Estimates, from a fitted model

ML-estimated forbidden gap [electron volts]
Tl3As0.2Sb0.8S4: 1.80
Ba2Zn3P2O2: 1.68
GePtS4 (C2/m, no. 12): 1.53
Tl0.03Rb0.97CeSe2: 2.31
K3Pr3Sm4Ge3S18: 2.68
CsCd4Al5Te12: 2.24
SnI1.7Br0.3: 2.49
Cd0.992Fe0.008S: 2.50
LiTiAs4B9O23: 3.46
Cd2Se5B2: 2.33
CsAlI3: 3.41
Li2SnGe2O7: 4.78
Sr2PAlFeO3: 0.79
Ni0.2Pt0.8P4: 0.40
CsTi0.71Mo1.29O6: 3.10
La2Fe2O5: 1.79
Ga1.13Sb0.87Se0.3: 0.68
LiLaS3: 2.31
Ba1.4Ge0.6CoO4: 1.85
BaCeTlS3 (Pnma, no. 62): 2.13
Sr0.25Ba0.75Si6N8: 3.90
CuCI0.04SN0.96O0.04: 3.76
PBr0.2Cl0.8O: 4.28
K0.92Rb0.08EuH3: 2.03